Rough figures, taken from calculations and perturbed at random.

With exchange and correlation described by approximate HSE06, the complex binding energy (neutral pair from neutral constituents, > 0 is attractive) for a pair made of a substitutional F impurity at the N site and a F interstitial in GaN (remark: F_i can rearrange into a lower defect) is 3.9 eV.
For a system consisting of a pair made of a substitutional C impurity at the S site and a substitutional P impurity at the S site in molybdenite (MoS2) (No. 194), the approximate HSE06 complex binding energy (neutral pair from neutral constituents, > 0 is attractive) is 0.4 eV.
This section concerns Al on Hf's site next to Ta on Hf's site in monoclinic HfO2 (P21/c), whose complex binding energy (neutral pair from neutral constituents, > 0 is attractive) in approximate HSE06 is 4.0 eV.
When a pair made of a substitutional Mg impurity at the Hf site and a substitutional Mg impurity at the Hf site in ferroelectric orthorhombic HfO2 (remark: the host may rearrange around Mg_Hf–Mg_Hf(0); the host may rearrange around Mg_Hf(0)) is treated with approximate HSE06, the complex binding energy (neutral pair from neutral constituents, > 0 is attractive) is about 1.81 eV.
According to approximate HSE06, the complex binding energy (neutral pair from neutral constituents, > 0 is attractive) for a pair made of a substitutional Si impurity at the Ga site and the O vacancy in beta-Ga2O3 equals -0.84 eV.
The approximate HSE06 number for the complex binding energy (neutral pair from neutral constituents, > 0 is attractive) of a pair made of a substitutional In impurity at the Ga site and the Ga vacancy in GaN (remark: In_Ga–v_Ga can rearrange into a lower defect) is about 0.11 eV.
Approximate HSE06 puts the complex binding energy (neutral pair from neutral constituents, > 0 is attractive) for a pair made of a substitutional C impurity at the O site and a substitutional C impurity at the O site in alpha-quartz SiO2 at 4.21 eV.
The entry for a pair made of a substitutional In impurity at the Sn site and a substitutional In impurity at the Sn site in tetragonal rutile SnO2 records the approximate HSE06 complex binding energy (neutral pair from neutral constituents, > 0 is attractive) as about -0.18 eV.
This section concerns a pair made of a substitutional Se impurity at the S site and a H interstitial in 2H-MoS2 (No. 194), whose complex binding energy (neutral pair from neutral constituents, > 0 is attractive) in approximate HSE06 is 0.3 eV.
Question: For a pair made of a substitutional N impurity at the S site and a substitutional O impurity at the S site in tungstenite (WS2) (No. 194) (remark: N_S–O_S(0) has its parts in two layers), what is the complex binding energy (neutral pair from neutral constituents, > 0 is attractive) in approximate HSE06? Answer: -0.39 eV.
System: B on Si's site next to Te on Si's site in diamond cubic Si (Fd-3m); functional: approximate HSE06; complex binding energy (neutral pair from neutral constituents, > 0 is attractive): about 1.63 eV.
Turning to a pair made of a substitutional O impurity at the P site and a substitutional S impurity at the P site in InP (remark: the host may rearrange around O_P–S_P(0)), the approximate HSE06 complex binding energy (neutral pair from neutral constituents, > 0 is attractive) amounts to 0.73 eV.
In the approximate HSE06 description of a pair made of a substitutional N impurity at the O site and a substitutional Si impurity at the Zn site in ZnO, the complex binding energy (neutral pair from neutral constituents, > 0 is attractive) is 2.7 eV.
